Estimates, from a fitted model

Columns: ML-estimated unit-cell parameter a [nm]; ML-estimated shear modulus G [GPa]
intermetallic Au₀.₁Pd₀.₉ [No. 225] | 0.75 50
intermetallic Co₂CrSn [No. 194] | 0.568 71
Cs2WBr4.47O1.53 [Fm-3m] | 1.08 6.1
CrGeSe₃ [No. 148] | 0.63 22
Li5PCl2 [Fm-3m] | 0.508 22
BaAgSe₀.₆S₀.₄F [No. 129] | 0.438 27
lutetium thulium vanadium oxide (Lu₀.₃Tm₀.₇VO₄) [No. 141] | 0.71 55
Sr₁.₉₄La₀.₀₆MnGaO₅.₅ [No. 123] | 0.421 75
intermetallic TmAu₃Ga₇ [No. 167] | 0.84 37
indium gallium arsenide (In₀.₈₅Ga₀.₁₅As) [No. 216] | 0.623 30
Na₄P₂Zn [No. 166] | 0.501 13
niobium silver sulfide (NbAgS₂) [No. 194] | 0.340 36
BaEu2Bi2O4F4 [I4/mmm] | 0.414 36
magnesium nickel iron oxide (Mg₀.₈₇Ni₀.₁₃Fe₂O₄) [No. 227] | 0.87 67
barium titanium zinc oxide (Ba₃Ti₂ZnO₉) [No. 194] | 0.571 65
CoAl0.51Ga0.49 [Pm-3m] | 0.313 100